ML estimates for known or invented materials (not first-principles results):

Within ML-r2SCAN+rVV10, monolayer ZrNCl on ZrC(100) is found to have a work of adhesion W$_{adh}$ for rigid separation of 0.52 J/m².

Sr$_{2}$ZnN$_{2}$(001) (I4/mmm) on PdS$_{2}$(001) (Pbca) was studied in ML-r2SCAN+rVV10 (remark: this method failed a lab check), where its work of separation W$_{sep}$ equals 0.81 J/m².

The (100) surface plane of Na$_{5}$WSbS$_{8}$ in I$\bar{4}$, #82 (from the bulk band edges) was studied in ML-r2SCAN+rVV10, where its ionization potential equals 6.14 eV.

the junction between In$_{0.1875}$Al$_{0.375}$Ga$_{0.4375}$As and In$_{0.5}$Ga$_{0.5}$Sb (substrate: InP(001)) was studied in ML-HSE06 + spin-orbit coupling (remark: this method failed a lab check), where its valence-band edge of In$_{0.1875}$Al$_{0.375}$Ga$_{0.4375}$As above that of In$_{0.5}$Ga$_{0.5}$Sb equals -1.10 eV.

Within ML-r2SCAN+rVV10, MgZn2Se3 in Imm2 (temperature: 300) is found to have an isotropic average of the lattice thermal conductivity tensor at room temperature without isotopic disorder (phonon Boltzmann equation, r2SCAN meta-GGA) of 14.5 W/mK.

the AuIn$_{2}$(111)–monolayer SnSe interface was studied in ML-r2SCAN+rVV10 with HSE06 band edges (remark: this method failed a lab check), where its n-type Schottky barrier equals 0.65 eV.

Within ML-r2SCAN+rVV10, K$_{4}$Ba$_{8}$SbAs$_{3}$O$_{4}$ in Pm, #6 is found to have a bulk modulus of 34.6 GPa.

Within ML-PBEsol, zirconium thallium carbide (Zr$_{3}$Tl$_{2}$C$_{2}$) in R$\bar{3}$, #148 is found to have a ρ(300 K) of 24.9 uOhm cm.

Within an ML model of a dielectric-dependent hybrid + spin-orbit coupling, the junction between SrSn$_{0.25}$Ti$_{0.75}$O$_{3}$ and BiGaO$_{3}$ (substrate: KNbO$_{3}$(001)) (remark: this method failed a lab check) is found to have a conduction-band edge of BiGaO$_{3}$ above that of SrSn$_{0.25}$Ti$_{0.75}$O$_{3}$ of 0.31 eV.

BaLaB3O7 in Cmm2 was studied in ML-r²SCAN, where its optical permittivity ε$_{opt}$ equals 3.46.

A neutral C vacancy (VC) in aluminum cobalt carbide (AlCo$_{10}$C$_{3}$) in Fm$\bar{3}$m, #225 (C-rich limit) was studied in ML-r²SCAN, where its formation enthalpy equals 0.06 eV.

Within ML-r²SCAN, SrBe3Se4 in R-3m is found to have a predicted band gap of 1.90 eV.

amorphous Y41Al34Si25 oxide was studied in ML-r²SCAN (remark: a learned potential made the glass), where its formation energy E$_{f}$ equals -3.37 eV/atom.

Within ML-r²SCAN, Y4Zr12Ga in Im-3m is found to have a bulk modulus of 74 GPa.

Within ML-HSEsol, calcium rhodium hydride (Ca$_{2}$RhH$_{5}$) in I4mm, #107 is found to have a predicted band gap of 1.03 eV.

Within ML-r2SCAN+rVV10 with HSE06 band edges, Y$_{2}$GeO$_{5}$(10$\bar{1}$) (C2/c) on top of GaP(111)A (F$\bar{4}$3m), fit 2 is found to have a valence-band edge of Y$_{2}$GeO$_{5}$ above that of GaP of -3.22 eV.